A fitted model's guesses for known or invented materials (not calculations)

ML-r2SCAN predicts that Hf3Zr3Be2Al18Mo2 (P-4m2) has an absorption of a small sphere in water (700 to 1350 nm) of 4.1 μm²/μm³.